1. Pd(100) contact to ML ZrNCl: ML-r2SCAN+rVV10 with HSE06 band edges (remark: this method failed a lab check) n-type SBH 0.20 eV
2. Cr₅B₃(001) contact on ZnO(112̄0): ML-r2SCAN+rVV10 with HSE06 band edges (remark: this method failed a lab check) n-type SBH -0.08 eV